Machine-learning estimates, not calculations

tetragonal BaAu<sub>2</sub>O<sub>4</sub>(112) with a cubic SrTiO<sub>3</sub>(110) overlayer by estimated r²SCAN+rVV10 -> work of separation 1.68 J/m²
orthorhombic RbO(011) with a trigonal TiTe<sub>2</sub>(0001) overlayer by estimated r²SCAN+rVV10 (remark: this method failed a lab check: work of separation) -> work of separation 0.37 J/m²
tetragonal Y<sub>2</sub>BiO<sub>2</sub>(001) with a cubic Sc<sub>3</sub>InN(100) overlayer by estimated r²SCAN+rVV10 -> work of separation 2.25 J/m²
interface between Ag(001) and Ga-terminated 211 MAX-structured Ti<sub>2</sub>GaC(0001) by estimated r²SCAN+rVV10 (remark: this method has passed no lab check, and failed one on pairs that react) -> work of separation 2.14 J/m²
P63/mmc Co(0001) on P63/mmc BaAgP(10-10) by estimated r²SCAN+rVV10 (remark: this method failed a lab check: work of separation) -> work of separation 1.67 J/m²
monoclinic BiSe<sub>2</sub>(100) with a tetragonal CuAl<sub>2</sub>(110) overlayer by estimated r²SCAN+rVV10 (remark: this method failed a lab check: work of separation) -> work of separation 1.45 J/m²
hexagonal Co(0001) with a hexagonal Ru<sub>2</sub>B<sub>3</sub>(10-10) overlayer by estimated r²SCAN+rVV10 -> work of separation 4.48 J/m²
Fm-3m Th(100) on Fd-3m Lu2Sn2O7(110) by estimated r²SCAN+rVV10 (remark: this method failed a lab check: work of separation) -> work of separation 3.49 J/m²
tetragonal WB(001) with an orthorhombic IrGe(101) overlayer by estimated r²SCAN+rVV10 -> work of separation 3.57 J/m²
rhombohedral Bi(0001) with a β-Ta<sub>2</sub>N(0001) overlayer by estimated r²SCAN+rVV10 -> work of separation 1.59 J/m²
trigonal MgI<sub>2</sub>(0001) with a cubic RbI(110) overlayer by estimated r²SCAN+rVV10 -> work of separation 0.15 J/m²
orthorhombic KAuO<sub>2</sub>(010) with a monoclinic Ga<sub>2</sub>O<sub>3</sub>(100) overlayer by estimated r²SCAN+rVV10 -> work of separation 0.37 J/m²
orthorhombic V<sub>2</sub>MoO<sub>8</sub>(010) with a D0a Cu<sub>3</sub>Al(100) overlayer by estimated r²SCAN+rVV10 (remark: this method failed a lab check: work of separation) -> work of separation 1.79 J/m²
P6/mmm HfB2(10-11) on Pm-3n Cr3Si(110) by estimated r²SCAN+rVV10 -> work of separation 4.95 J/m²
cubic antiperovskite Sr<sub>3</sub>BiN(110) with a MgCu2-type ZrW<sub>2</sub>(100) overlayer by estimated r²SCAN+rVV10 (remark: this method failed a lab check: work of separation) -> work of separation 1.68 J/m²
I41/amd WB(112) on Fm-3m ScSe(100) by estimated r²SCAN+rVV10 -> work of separation 2.13 J/m²